Values estimated by a neural network for real and hypothetical materials (not simulated directly)

ML-DFT (r2SCAN) predicts that La₂As in P3m1 has a shear modulus G of 18.7 GPa. ML-DFT (r2SCAN) predicts that RbSmGaH₇ in P2₁/c has a shear modulus G of 13.7 GPa. ML-r²SCAN+rVV10 predicts that H₂₀C₃₆NO₄F₅ in Pmn2₁ has a shear modulus G of 10.6 GPa. ML-DFT (r2SCAN) predicts that Bi₃Nb₁₂InO₃₆ in P1 has a shear modulus G of 59 GPa. ML-r²SCAN+rVV10 predicts that PdCo₂O₆ in P3̄1m has a shear modulus G of 55 GPa. ML-DFT (r2SCAN) gives La6O5N in C2/m a shear modulus G of 67 GPa. ML-r²SCAN+rVV10 predicts that Al₃SbN₂ in P2₁/m has a shear modulus G of 47.6 GPa. ML-r²SCAN+U gives Hg₂GeO₄ in R3̄m a shear modulus G of 20.7 GPa.